Machine-learning estimates, not calculations

monoclinic HfO2, nearest-neighbour pair of one Mg atom in place of a host Hf atom and an extra Ni atom between lattice sites by surrogate HSE06 (remark: shallow levels aren't counted) → -1/-2 level, VBM-referenced 3.9 eV